# Estimates from a network trained on simulations for materials that may not exist (not calculations)

According to ML-r²SCAN, Ba2Pt4Ge3Bi (space group P-4m2) has a plasmonic quality −ε1/ε2 at 633 nm of 0.4.

According to ML-r²SCAN, ordered Hf0.5Ti0.5Mg0.5Zn0.5Ga4 (space group I-4m2) has a volume of 17 Å³ per atom.

According to ML-r²SCAN, AlCo2 (space group P-3m1) has a unscreened plasma energy of free electrons of 6.4 eV.

According to ML-r²SCAN, Rh2CuPt (space group I4/mmm) has a resistivity times mean free path of 9 ×10⁻¹⁶ Ω m².